Machine-learning estimates, not calculations

{"compound": "Ru (0001)/K2PtCl6 (111) stack", "method": "estimated r2SCAN+rVV10", "remark": "this method failed a lab check: work of separation", "W_sep [J/m^2]": 0.93}
{"compound": "CaB2O4 (001)/Te (10-10) stack", "method": "estimated r2SCAN+rVV10", "W_sep [J/m^2]": 0.27}
{"compound": "TlInTe2 (100)/InAs (111)A stack", "method": "estimated r2SCAN+rVV10", "W_sep [J/m^2]": 0.67}
{"compound": "Pm-3m TaIr3(100) on Fm-3m Cu(111)", "method": "estimated r2SCAN+rVV10", "W_sep [J/m^2]": 4.32}
{"compound": "Cs2GeF6 (111)/Ca2Pt3O8 (0001) stack", "method": "estimated r2SCAN+rVV10", "W_sep [J/m^2]": 0.91}
{"compound": "hexagonal BN (0001)/TlSbTe2 (0001) stack", "method": "estimated r2SCAN+rVV10", "W_sep [J/m^2]": 0.22}
{"compound": "TaSi2 (10-10)/WS2 (0001) stack", "method": "estimated r2SCAN+rVV10", "remark": "this method failed a lab check: work of separation", "W_sep [J/m^2]": 0.86}
{"compound": "interface between Zr (0001) and ScPO4 (100)", "method": "estimated r2SCAN+rVV10", "remark": "this method failed a lab check: a work of adhesion's change between two substrates", "W_sep [J/m^2]": 1.38}
{"compound": "Pm-3m MgAg(110) on I4/mmm TiAl3(112)", "method": "estimated r2SCAN+rVV10", "W_sep [J/m^2]": 2.08}
{"compound": "Ta6S (10-1)/NiSi3P4 (102) stack", "method": "estimated r2SCAN+rVV10", "remark": "this method failed a lab check: work of separation", "W_sep [J/m^2]": 2.74}
{"compound": "Cu (100)/TiGe2 (001) stack", "method": "estimated r2SCAN+rVV10", "W_sep [J/m^2]": 2.87}
{"compound": "I-43d Th3P4(110) on R3m GeTe(11-20)", "method": "estimated r2SCAN+rVV10", "W_sep [J/m^2]": 1.04}
{"compound": "interface between Os (0001) and Ga-terminated Ti2GaC (0001)", "method": "estimated r2SCAN+rVV10", "remark": "this method has passed no lab check, and failed one on pairs that react", "W_sep [J/m^2]": 4.18}
{"compound": "PtCoO2 (0001)/Nb3Sn (110) stack", "method": "estimated r2SCAN+rVV10", "W_sep [J/m^2]": 6.91}
{"compound": "LiGa (100)/IrO2 (110) stack", "method": "estimated r2SCAN+rVV10", "W_sep [J/m^2]": 3.24}
{"compound": "P42/mnm V8N(100) on Fd-3m ZnGa2O4(110)", "method": "estimated r2SCAN+rVV10", "remark": "this method failed a lab check: work of separation", "W_sep [J/m^2]": 3.43}